amorphous Sc23.6Al16.4O60; ML-r2SCAN with HSE06's shift (remark: a learned potential made the glass; this method failed a lab check); estimated Tauc band gap 5.65 eV
amorphous Na–Si–Mg–O (22.9 at.% Na, 19.7 at.% Si, 3.2 at.% Mg and 54.1 at.% O); ML-r2SCAN with HSE06's shift (remark: a learned potential made the glass; this method failed a lab check); estimated Tauc band gap 5.21 eV
amorphous Si54Zr24Al22 oxide; ML-r2SCAN with HSE06's shift (remark: a learned potential made the glass; this method failed a lab check); estimated Tauc band gap 5.76 eV
amorphous Si–Al–O–N (39.5 at.% Si, 2.1 at.% Al, 11.1 at.% O and 47.3 at.% N); ML-r2SCAN with HSE06's shift (remark: a learned potential made the glass; this method failed a lab check); estimated Tauc band gap 4.76 eV
amorphous W5AsSe4; ML-r2SCAN with HSE06's shift (remark: a learned potential made the glass; this method failed a lab check); estimated Tauc band gap 2.05 eV
amorphous GeSiSe (atomic ratio Ge:Si:Se = 4:19:77); ML-r2SCAN with HSE06's shift (remark: a learned potential made the glass; this method failed a lab check); estimated Tauc band gap 1.83 eV
amorphous AsTeSe (atomic ratio As:Te:Se = 6:57:37); ML-r2SCAN with HSE06's shift (remark: a learned potential made the glass; this method failed a lab check); estimated Tauc band gap 0.66 eV
amorphous Si85Te15 oxide; ML-r2SCAN with HSE06's shift (remark: a learned potential made the glass; this method failed a lab check); estimated Tauc band gap 4.73 eV
amorphous Al–Zn–Ti–Ba–O (25.3 at.% Al, 7.8 at.% Zn, 5.7 at.% Ti, 2 at.% Ba and 59.2 at.% O); ML-r2SCAN with HSE06's shift (remark: a learned potential made the glass; this method failed a lab check); estimated Tauc band gap 4.50 eV
amorphous Lu–Zr–Ge–O (23.5 at.% Lu, 8.6 at.% Zr, 5.2 at.% Ge and 62.8 at.% O); ML-r2SCAN with HSE06's shift (remark: a learned potential made the glass; this method failed a lab check); estimated Tauc band gap 5.14 eV
amorphous B–Ba–O (31.6 at.% B, 10.5 at.% Ba and 57.9 at.% O); ML-r2SCAN with HSE06's shift (remark: a learned potential made the glass; this method failed a lab check); estimated Tauc band gap 6.59 eV
amorphous Si–Ba–B–La–O–N (32.03 at.% Si, 2.21 at.% Ba, 1.84 at.% B, 0.74 at.% La, 49.28 at.% O and 13.9 at.% N); ML-r2SCAN with HSE06's shift (remark: a learned potential made the glass; this method failed a lab check); estimated Tauc band gap 5.57 eV
amorphous Zr–Nb–Hf–O (14 at.% Zr, 9.2 at.% Nb, 8.6 at.% Hf and 68.2 at.% O); ML-r2SCAN with HSE06's shift (remark: a learned potential made the glass; this method failed a lab check); estimated Tauc band gap 4.40 eV
amorphous Si31Bi69; ML-r2SCAN with HSE06's shift (remark: a learned potential made the glass; this method failed a lab check); estimated Tauc band gap 0.74 eV
amorphous Si–Ta–B–O (17 at.% Si, 9.8 at.% Ta, 5.9 at.% B and 67.3 at.% O); ML-r2SCAN with HSE06's shift (remark: a learned potential made the glass; this method failed a lab check); estimated Tauc band gap 5.28 eV
amorphous Ti50B21Si18Sr11 oxide; ML-r2SCAN with HSE06's shift (remark: a learned potential made the glass; this method failed a lab check); estimated Tauc band gap 4.33 eV